# Predictions of a model fitted to DFT (not calculations)

When the In0.75Al0.1875Ga0.0625As–AlAs heterointerface on GaSb(001) is calculated with ML-HSE06 with spin–orbit coupling (remark: this method failed a lab check), the electron barrier from the first layer into the second is 0.57 eV. We ran ML-HSE06 on Co6FeGeNi4Pd4 in P-6m2 and found that its predicted band gap is 0.00 eV. We ran ML-r2SCAN+rVV10 with HSE06 band edges on a cubic LaSn3(110)/rhombohedral InSe(0001) stack (remark: this method failed a lab check) and found that its electron barrier is -0.20 eV. We ran ML-r²SCAN on intermetallic MnPd8Sr2 in Cm and found that its formation energy is -0.46 eV per atom. When an O vacancy (V_O) in Mg3O12Te2Zn3 in Ia-3d is calculated with ML-HSE06 (remark: further charges may be stable), the transition level above valence band (+1/0) is 2.24 eV. When Hf3Ti on an amorphous ZrO2 substrate is calculated with ML-r²SCAN (remark: a learned potential made the glass; this method failed a lab check), the effective work function is 3.71 eV. When Cs3OTe3 in P21/m is calculated with ML-r2SCAN+rVV10, the shear modulus is 6.6 GPa. We ran ML-r²SCAN on SrCa2V2O8 in P-1 (at 300 K) and found that its isotopically pure lattice thermal conductivity is 1.57 W/(m K).